Machine-learning estimates, not calculations

With ML-estimated r²SCAN+rVV10, we obtain for hexagonal MoS₂(0001) on top of Mg₂Sn(110) a work of separation W_sep of 0.38 J m⁻². Calculations on YPd₃(110) on top of cubic ZrO₂(110) with ML-estimated r²SCAN+rVV10 (remark: this method failed a lab check: work of separation) yield a work of separation W_sep of 1.6 J m⁻². Calculations on NiSi(001) on top of RbCaF₃(100) with ML-estimated r²SCAN+rVV10 (remark: this method failed a lab check: work of separation) yield a work of separation W_sep of 0.76 J m⁻². With ML-estimated r²SCAN+rVV10, we obtain for P4/nmm LaCuOS(101) on R-3m RbTmS2(10-14) a work of separation W_sep of 1.26 J m⁻². With ML-estimated r²SCAN+rVV10, we obtain for Pm-3m HoTl(111) on Pm-3m ErMg(110) a work of separation W_sep of 2 J m⁻². With ML-estimated r²SCAN+rVV10, we obtain for I4/mcm CuAl2(211) on P4/mmm TiAl(001) a work of separation W_sep of 4.29 J m⁻². With ML-estimated r²SCAN+rVV10, we obtain for Ir₃Si(001) on top of NdPt₂(100) a work of separation W_sep of 4.33 J m⁻². With ML-estimated r²SCAN+rVV10, we obtain for AuSn(0001) on top of hexagonal Co(101̄0) a work of separation W_sep of 2.7 J m⁻². With ML-estimated r²SCAN+rVV10, we obtain for MnPt(110) on top of RbSmO₂(101̄4) (remark: this method failed a lab check: work of separation) a work of separation W_sep of 1.37 J m⁻². Calculations on InTe(100) on top of Gd₂Ti₂O₇(100) with ML-estimated r²SCAN+rVV10 (remark: this method failed a lab check: work of separation) yield a work of separation W_sep of 0.53 J m⁻². With ML-estimated r²SCAN+rVV10, we obtain for ZrNi₃(0001) on top of CuSe₂(101) a work of separation W_sep of 2.74 J m⁻². With ML-estimated r²SCAN+rVV10, we obtain for P4/mmm TiAl(001) on I4/mcm Ta2B(211) a work of separation W_sep of 4.91 J m⁻². With ML-estimated r²SCAN+rVV10, we obtain for the K(110)/Ti-terminated Ti₂GaC(0001) interface (remark: this method has passed no lab check, and failed one on pairs that react) a work of separation W_sep of 0.89 J m⁻². Calculations on Ge(110) on top of InS(100) with ML-estimated r²SCAN+rVV10 yield a work of separation W_sep of 1.02 J m⁻². Calculations on the Ru(0001)/NaCl(110) interface with ML-estimated r²SCAN+rVV10 (remark: this method failed a lab check: a work of adhesion's change between two substrates) yield a work of separation W_sep of 0.66 J m⁻². With ML-estimated r²SCAN+rVV10, we obtain for Cr₅B₃(001) on top of Co₂AlSi₂(011̄1) a work of separation W_sep of 5.06 J m⁻².